amorphous As36Te44Se20
functional: ML-r2SCAN+rVV10
remark: a learned potential made the glass
formation energy: 0.1 eV/atom

a-Pb–Mo–Al (46 at.% Pb, 36 at.% Mo and 18 at.% Al)
functional: ML-DFT-r2SCAN
remark: a learned potential made the glass
formation energy: 0.2 eV/atom

non-crystalline Al-Zr-O-N (cation ratio Al:Zr = 59:41, N/(N+O) = 0.18)
functional: ML-r2SCAN+rVV10
remark: a learned potential made the glass
formation energy: -3.0 eV/atom

amorphous Si58B21Ca21 oxynitride with 38% N
functional: ML-r2SCAN+rVV10
remark: a learned potential made the glass
formation energy: -2.2 eV/atom